Estimated by a model fitted to DFT

Calculations on P63/mmc MoS2(0001) on P21 Te2O5(100) with estimated r2SCAN+rVV10 yield a work of separation W_sep of 0.45 J/m2.